Output of a DFT surrogate for possibly hypothetical materials (not calculations).

Ag-Au-Zn-Al compound AgAu₄Zn₂Al in P2₁/c by ML-DFT-r2SCAN -> plasma energy 6.95 eV
Ir(111) contact on YOF(0001) by ML-r²SCAN+rVV10 with HSE06 band edges (remark: this method failed a lab check) -> φBn 3.88 eV
hexagonal NbN(10-10)/YB₄(001) stack, coincidence cell 3 by ML-r²SCAN+rVV10 (remark: this method failed a lab check) -> work of separation (WoS) 2.81 J m-2
Nb₃Sb(PS₄)₆ in R3 by ML-DFT-r2SCAN -> electronic dielectric constant 6.29
Ge2Sb2Se5 in P-3m1, temperature: 300 by ML-r²SCAN+rVV10 -> r2SCAN-BTE orientationally averaged lattice thermal conductivity at 300 K in the isotopically pure limit 1.40 W/m·K
Pt-Au-In-Bi compound PtAuInBi in P2₁/m by ML-DFT-r2SCAN -> E_f -0.29 eV per atom
AgVO₃·H₂O in Pnma, F on the O site by ML-r²SCAN+rVV10 with HSE06 band edges (remark: further charges may be stable) -> acceptor ionization energy (0/1-) 2.98 eV
Ba-Ag-Sn compound Ba₃Ag₄Sn₄ in Immm, (001)-oriented surface by ML-DFT-r2SCAN -> surface energy σ 0.67 J m-2
potassium calcium cerium oxide K₃CaCe₂O₆ in C2/m by ML-DFT-HSE06 -> estimated Eg 0.00 eV
KMg₂ScSe₂S₂ in P-3m1, for T = 300 K by ML-DFT-r2SCAN -> κL (isotopically pure) 6.5 W/m·K
zirconium niobium nitride Zr₂NbN₃ in Amm2 by ML-DFT-r2SCAN -> resistivity ρ at 300 K 34.7 micro-ohm cm
junction between Al₀.₁₂₅Ga₀.₈₇₅As₀.₅₆₂₅P₀.₄₃₇₅ and GaAs₁₋ₓPₓ (x = 0.8125), pseudomorphic on Zn₀.₅₆₂₅Mg₀.₄₃₇₅S(001) by ML-HSE06+SOC (remark: this method failed a lab check) -> ΔEc (GaAs₀.₁₈₇₅P₀.₈₁₂₅ relative to Al₀.₁₂₅Ga₀.₈₇₅As₀.₅₆₂₅P₀.₄₃₇₅) -0.06 eV
strontium cobalt scandium oxide Sr₃CoScO₆ in R-3c by ML-DFT-HSE06 -> electronic dielectric constant 4.09
Y₃AsS₃ in Cm by ML-DFT-HSE06 -> electronic dielectric constant 7.09
Lu₂Nb₃Bi₂S₆Cl₁₈ in P-1, missing Cl atom by ML-r²SCAN+rVV10 with HSE06 band edges (remark: further charges may be stable) -> acceptor ionization energy (0/1-) 1.30 eV
CoGa₃As₂Te₂ in P-4m2 by ML-HSE06+D3 -> estimated Eg 0.90 eV
CsAgZnGeP₄ in I-4, (102)-oriented surface by ML-r²SCAN+rVV10 -> surface energy σ 0.65 J m-2
double-layer Sb₂PS₂ by ML-r²SCAN+rVV10 (remark: this method failed a lab check) -> reversible work of separation per unit interface area 0.344 J m-2
junction between InP and In₀.₆₂₅Ga₀.₃₇₅As₀.₅P₀.₅, pseudomorphic on InP(110) by ML-HSE06+SOC (remark: this method failed a lab check) -> ΔEv (InP relative to In₀.₆₂₅Ga₀.₃₇₅As₀.₅P₀.₅) -0.28 eV
Li₈SiO₆ in P6₃cm by ML-DFT-r2SCAN -> mh* 7.2 m0
Ar(100)/Ca₄P₂O(001) stack by ML-r²SCAN+rVV10 (remark: this method failed a lab check) -> work of separation (WoS) 0.13 J m-2
radium barium sulfide Ra₂BaS₃ in P-3m1 by ML-DFT-r2SCAN -> rigidity modulus 23.6 GPa
amorphous HfSiO₄ covered by crystalline Zn₃Ru, with 2 interfacial O atoms per nm² by ML-DFT-r2SCAN (remark: a learned potential made the glass; this method failed a lab check) -> effective work function (EWF) 4.89 eV
SrPdSn2 in R-3m by ML-DFT-r2SCAN -> estimated Eg 0.00 eV